Estimates for ideal, clean interfaces

We ran ML-estimated r²SCAN+rVV10 on hexagonal magnesium(0001) deposited on trigonal silica(10-10) (remark: this method failed a lab check: work of separation) and found that its work of interfacial separation is 2.7 J m⁻².
We ran ML-estimated r²SCAN+rVV10 on thallium(0001) bonded to yttrium orthoaluminate (010) (remark: this method failed a lab check: a work of adhesion's change between two substrates) and found that its work of separation (WoS) is 1.1 J m⁻².
When P63/mmc AuSn(10-10) on P4/nmm Ta2Se(001) is calculated with ML-estimated r²SCAN+rVV10, the work of interfacial separation is 0.6 J m⁻².
When MoSi2-type OsAl2(001) deposited on cubic YNiBi(100) is calculated with ML-estimated r²SCAN+rVV10, the work of interfacial separation is 2.3 J m⁻².
When Pnma SrNbO3(010) on Pm-3m KMgH3(110) is calculated with ML-estimated r²SCAN+rVV10 (remark: this method failed a lab check: work of separation), the work of interfacial separation is 1.2 J m⁻².
When monoclinic titanium trisulfide (001) deposited on rhombohedral alumina(11-23) is calculated with ML-estimated r²SCAN+rVV10, the work of interfacial separation is 0.5 J m⁻².
We ran ML-estimated r²SCAN+rVV10 on hafnium(0001) bonded to SrVO3(110) (remark: this method has passed no lab check, and failed one on pairs that react) and found that its work of separation (WoS) is 3.2 J m⁻².
We ran ML-estimated r²SCAN+rVV10 on aluminum(001) bonded to dinickel boride (101) (remark: this method has passed no lab check, and failed one on pairs that react) and found that its work of separation (WoS) is 4 J m⁻².
When I4/mmm ZrH2(101) on Fm-3m Ag(111) is calculated with ML-estimated r²SCAN+rVV10, the work of interfacial separation is 1.8 J m⁻².
We ran ML-estimated r²SCAN+rVV10 on hexagonal yttrium diboride (10-11) deposited on anti-ThCr2Si2-type Gd2BiO2(101) and found that its work of interfacial separation is 1.7 J m⁻².
When P-3m1 Ag2F(10-10) on P4/nmm NdOCl(001) is calculated with ML-estimated r²SCAN+rVV10 (remark: this method failed a lab check: work of separation), the work of interfacial separation is 0.8 J m⁻².
We ran ML-estimated r²SCAN+rVV10 on F-43m AlAs(110) on Fm-3m NaI(110) and found that its work of interfacial separation is 0.3 J m⁻².